Calculated results with some random noise added

## GaP (F-43m), migration of interstitial carbon, zinc-blende, charge +2
approximate HSE06 results
kinetic barrier to long-range diffusion (in all three dimensions): 1.07 eV

## Ga2O3 (C2/m), +5 state of interstitially diffusing Ta, β-phase
approximate r2SCAN results
remark: In r2SCAN a form with the displaced host atom further from the guest, or the host further rearranged, lies up to 0.3 eV below the lowest compact form; The r2SCAN search in 240 sites also met a path whose top is at only about 1.6 eV
migration barrier (along [0 1 0]): 1.35 eV